Machine-learning estimates, not calculations

[ML-predicted HSE06] 4H-SiC, Mg substituting for Si next to an extra, interstitial Mn atom: pair binding energy at total charge +2 = 2.29 eV
[estimated HSE06] monoclinic ZrO2, hydrogen interstitial paired with interstitial potassium: binding energy, neutral complex from neutral partners = 2.66 eV